These notes report only estimates from a machine-learned model of what the named methods would give, not calculations or measurements. Some random noise has been added.

Property: binding energy E_b for neutral defects (positive if bound); system: a defect pair of a bismuth substitutional on tellurium and a boron interstitial in cubic ZnTe; surrogate HSE value: 2.3 eV.
Here the neutral-pair binding energy for one silicon atom in place of a host Mo atom and an added manganese atom on top of the layer in adjacent positions in the 1L MoTe₂ lattice is given by surrogate HSE as 2.4 eV.
Surrogate HSE predicts the Eb for neutral pair from neutral constituents (positive means attraction) for fluorine on the antimony site adjacent to a missing gallium atom in gallium antimonide-I to be about 1.7 eV.
For reference, the surrogate HSE binding energy (positive if they attract) (between neutral defects) for Zr on Ti's site next to interstitial Ti in rutile TiO2 (P42/mnm) is 0.42 eV.
The value we adopt for the surrogate HSE binding energy of the complex (> 0 is attractive) for neutral defects of the Fe-Ti pair (Fe_i–Ti_i) in Si2N2O (Cmc2_1, #36) is about 2.7 eV.
Surrogate HSE predicts the binding energy (positive means attraction) for neutral pair from neutral constituents for a tantalum interstitial defect paired with a silver interstitial defect in α-OSn (P4/nmm) to be about -0.1 eV.
Our surrogate HSE estimate of the binding energy of the complex for neutral pair from neutral constituents (energy cost of separating the pair) for a phosphorus-site vacancy neighboring an interstitial vanadium atom in InP is 2.0 eV.
Entry for the Pd-Hf pair (Pd_In–Hf_In) in zinc-blende InP (F-43m): surrogate HSE E_b for neutral defects (> 0 is attractive) = 0.62 eV.
The surrogate HSE result for the binding energy (neutral pair from neutral constituents, positive if bound) of an interstitial gold atom next to an interstitial sulfur atom in rutile GeO₂ is 1.0 eV.
The association energy (energy released on pairing) for neutral pair from neutral constituents that surrogate HSE assigns to the B–Zn complex (B_i–Zn_i) in α-SnO is 0.72 eV.
The association energy (> 0 is attractive) for neutral defects that surrogate HSE assigns to a sodium interstitial defect adjacent to a ruthenium interstitial defect in cubic boron monoarsenide (F-43m) is 1.5 eV.
For the binding energy (positive if they attract) (between neutral defects) for a defect pair of platinum at the hafnium position and chromium in an interstitial position in ordered Hf0.5Zr0.5O2 (No. 7, an ordered alloy), the surrogate HSE value is 6.15 eV.
In the case of a titanium interstitial paired with a sodium interstitial (Ti_i–Na_i) in θ-aluminium oxide, the E_bind (neutral defects, positive if bound) from surrogate HSE is 0.9 eV.
If you need the E_bind for neutral defects (energy cost of separating the pair) for a S–vacancy defect pair (S_O–Va_Zn) in InGaZnO4 (P2/m, alloy in an ordered configuration), surrogate HSE gives 2.23 eV.
Within surrogate HSE, the pair binding energy (neutral defects, energy cost of separating the pair) for Mg on Zn's site next to interstitial S in wurtzite ZnO (P63mc) comes to 0.86 eV.
The surrogate HSE data give the binding energy (positive if they attract) (between neutral defects) for Br on As's site next to Ca on Ga's site in zinc-blende GaAs as 2.4 eV.
In the case of a phosphorus dopant on an oxygen site next to an interstitial platinum atom in cubic yttria, the binding energy of the complex for neutral pair from neutral constituents (energy cost of separating the pair) from surrogate HSE is about 4.80 eV.
As for the V(Ti)-Y(Ti) associate in antiferrodistortive SrTiO3, the binding energy (positive if they attract) (between neutral defects) with surrogate HSE comes out at -1.83 eV.
